# Learned estimates of DFT results for real and hypothetical materials (not first-principles results)

## Hf3Si2Ge3O16 [C2/m]
ML-r²SCAN results
hole density-of-states effective mass: 5.5 m_e

## C2H16B9N [C2/m]
ML-r2SCAN+rVV10 results
hole density-of-states effective mass: 8.6 m_e

## GaGeCl [Cmcm]
ML-r2SCAN+rVV10 results
hole density-of-states effective mass: 0.54 m_e

## Co5Bi3O3F19 [C2221]
ML-r2SCAN+U results
hole density-of-states effective mass: 7.1 m_e